{"compound": "intermetallic HfRh4Al3", "space_group": "P4/mmm, no. 123", "method": "ML-r²SCAN", "permittivity at 633 nm (ε1)": 5}
{"compound": "magnesium nickel antimonide MgNi3Sb9", "space_group": "C2/m, no. 12", "method": "ML-r²SCAN", "permittivity at 633 nm (ε1)": -6}
{"compound": "intermetallic Hf5Ru4Y", "space_group": "P4/mmm, no. 123", "method": "ML-r²SCAN", "permittivity at 633 nm (ε1)": 3}
{"compound": "bismuth tantalum sulfide BiTa2S7", "space_group": "C2/m, no. 12", "method": "ML-r2SCAN+rVV10", "permittivity at 633 nm (ε1)": 11}
{"compound": "intermetallic Zr6CoIr2", "space_group": "P-3m1, no. 164", "method": "ML-r²SCAN", "permittivity at 633 nm (ε1)": 0}
{"compound": "Ti6SnBi", "space_group": "P-6m2", "method": "ML-r²SCAN", "permittivity at 633 nm (ε1)": 1}
{"compound": "Ca2La4In3B3Pt18", "space_group": "P63/mmc, no. 194", "method": "ML-r²SCAN", "permittivity at 633 nm (ε1)": -1}
{"compound": "TaNb11Zn2Ga2Rh4", "space_group": "Imm2, no. 44", "method": "ML-r²SCAN", "permittivity at 633 nm (ε1)": -3}
{"compound": "Zr3VIr2", "space_group": "P4/mmm", "method": "ML-r²SCAN", "permittivity at 633 nm (ε1)": -1}
{"compound": "potassium palladium gallium germanide K2Pd3Ga4Ge", "space_group": "P-4m2, no. 115", "method": "ML-r²SCAN", "permittivity at 633 nm (ε1)": -12}
{"compound": "P3ZrPd12", "space_group": "P4/mmm, no. 123", "method": "ML-r²SCAN", "permittivity at 633 nm (ε1)": 3}
{"compound": "HfV3C2Te2", "space_group": "P3m1, no. 156", "method": "ML-r²SCAN", "permittivity at 633 nm (ε1)": -1}